Surrogate-model predictions

Pm-3m YAg(111) on Pnma MgB4(100)
functional: ML-estimated r2SCAN+rVV10
remark: this method failed a lab check: work of separation
separation work: 2.6 J/m^2

NiSb(10-11) with a V(100) overlayer
functional: ML-estimated r2SCAN+rVV10
separation work: 3.9 J/m^2

Zn2SnO4(100) [spinel (110)] with a TaB2(10-11) overlayer
functional: ML-estimated r2SCAN+rVV10
remark: this method failed a lab check: work of separation
separation work: 1.9 J/m^2

GdSb(100) with a TiSi(210) overlayer
functional: ML-estimated r2SCAN+rVV10
separation work: 1.6 J/m^2

PbS(111) with an Os(10-10) overlayer
functional: ML-estimated r2SCAN+rVV10
remark: this method failed a lab check: work of separation
separation work: 1 J/m^2

KPrS2(10-14) with an Y2BiO2(001) overlayer
functional: ML-estimated r2SCAN+rVV10
remark: this method failed a lab check: work of separation
separation work: 0.9 J/m^2

SrMg2As2(0001) with a PbS(110) overlayer
functional: ML-estimated r2SCAN+rVV10
separation work: 0.8 J/m^2

Ta-ended tungsten carbide-type TaN(10−11)–Pd(001) interface
functional: ML-estimated r2SCAN+rVV10
remark: this method has passed no lab check, and failed one on pairs that react
ideal work of separation (W_sep): 5.1 J/m^2

MgMoN2(0001) with a trigonal GeO2(01-11) overlayer
functional: ML-estimated r2SCAN+rVV10
separation work: 3 J/m^2

Sr(10-11) with a V2GaC(0001) overlayer
functional: ML-estimated r2SCAN+rVV10
separation work: 2 J/m^2

Re-ended ReB2(0001)–Sr(111) interface
functional: ML-estimated r2SCAN+rVV10
remark: this method has passed no lab check, and failed one on pairs that react
ideal work of separation (W_sep): 2 J/m^2

Ce(001) on PdSi(111) (MnP structure)
functional: ML-estimated r2SCAN+rVV10
remark: this method has passed no lab check, and failed one on pairs that react
ideal work of separation (W_sep): 3 J/m^2

BaF2(110) with a SmRh(100) overlayer
functional: ML-estimated r2SCAN+rVV10
remark: this method failed a lab check: work of separation
separation work: 0.9 J/m^2

TaMoN(001) with a NdGa2(10-11) overlayer
functional: ML-estimated r2SCAN+rVV10
separation work: 1.7 J/m^2

NdZn(110) with an Ag(110) overlayer
functional: ML-estimated r2SCAN+rVV10
separation work: 2.1 J/m^2

Nb3B2(100) with a FePt(100) overlayer
functional: ML-estimated r2SCAN+rVV10
separation work: 4.6 J/m^2

ZrGe(010) with a Ta4AlC3(0001) overlayer
functional: ML-estimated r2SCAN+rVV10
separation work: 3.7 J/m^2

P213 PdGa(111) on R-3m RbHoS2(0001)
functional: ML-estimated r2SCAN+rVV10
remark: this method failed a lab check: work of separation
separation work: 0.5 J/m^2

Im-3m K(100) on Fm-3m Co(111)
functional: ML-estimated r2SCAN+rVV10
separation work: 0.9 J/m^2

Ti5Si4(001) with a PtGe2(010) overlayer
functional: ML-estimated r2SCAN+rVV10
separation work: 2.5 J/m^2

CoGa(110) with a MgAg(100) overlayer
functional: ML-estimated r2SCAN+rVV10
separation work: 2.2 J/m^2

Ti2AlN(0001) with a Hf3Ge2(111) overlayer
functional: ML-estimated r2SCAN+rVV10
separation work: 4 J/m^2

Fm-3m Rh(100) on Cmcm ZrSi2(001)
functional: ML-estimated r2SCAN+rVV10
separation work: 4.8 J/m^2

ZrC(110)–TiAl(101) interface
functional: ML-estimated r2SCAN+rVV10
remark: this method has passed no lab check, and failed one on pairs that react
ideal work of separation (W_sep): 3.9 J/m^2

YIr2(111) with an IrO2(110) overlayer
functional: ML-estimated r2SCAN+rVV10
separation work: 4 J/m^2

Im-3m Cs(100) on R-3c Ti2O3(0001)
functional: ML-estimated r2SCAN+rVV10
separation work: 0.9 J/m^2

ZrPtGe(001) with a Th(110) overlayer
functional: ML-estimated r2SCAN+rVV10
separation work: 4 J/m^2

ScAl3(100) with an Yb(100) overlayer
functional: ML-estimated r2SCAN+rVV10
separation work: 2.1 J/m^2

CdSnAs2(100) with a Sr2Nb5O9(001) overlayer
functional: ML-estimated r2SCAN+rVV10
remark: this method failed a lab check: work of separation
separation work: 1 J/m^2

R32 Ni3Se2(01-12) on P42/mnm RuO2(110)
functional: ML-estimated r2SCAN+rVV10
separation work: 0.8 J/m^2

BaAl2Te4(100) with a Ti3SiC2(0001) overlayer
functional: ML-estimated r2SCAN+rVV10
remark: this method failed a lab check: work of separation
separation work: 2.2 J/m^2

Na2O(110) with a Ca2Ta2O7(110) overlayer
functional: ML-estimated r2SCAN+rVV10
separation work: 1.3 J/m^2